Estimated by a model fitted to DFT

When As_i(+3) in HfO2 (polar orthorhombic) is calculated with estimated HSE06, the migration enthalpy is 2.26 eV.

We ran ML-r2SCAN on substitutional C on the O sublattice diffusing with a O vacancy carrying total charge +2 in Al2O3 (corundum) and found that its migration barrier is 2.62 eV.